Rough figures, taken from calculations and perturbed at random

crystal  symmetry  case  functional  remark  result
monoclinic HfO2  P21/c  C substituting for O in the first coordination shell of the Sr-on-Hf substitution  approximate HSE06  -  binding energy of the +2 complex 3.06 eV
alpha-Al2O3  -  Zn on Al's site next to Zr on Al's site  approximate HSE06  -  binding energy (positive if they attract) (Zn_Al(-1) + Zr_Al(+1) → Zn_Al–Zr_Al(0)) 0.39 eV
β-Ga2O3  C2/m  Zr_Ga-O_i pair  approximate HSE06  -  energy lowering upon pairing, Zr_Ga(+1) + O_i(0) → Zr_Ga–O_i(+1) 0.77 eV
4H-SiC  P63mc  nearest-neighbor pair of a vacancy on the C site and a missing C atom  approximate HSE06  -  binding energy (attraction positive) for v_C(+1) + v_C(+1) → v_C–v_C(+2) 1.14 eV
monoclinic ZrO2  -  Y on the Zr sublattice in the first coordination shell of an extra F atom between lattice sites  approximate HSE06  Y_Zr–F_i(0) can rearrange into a lower defect; the host may rearrange around Y_Zr–F_i(0); Y_Zr–F_i can rearrange into a lower defect; the host may rearrange around F_i(0); F_i can rearrange into a lower defect  neutral-state association energy 1.92 eV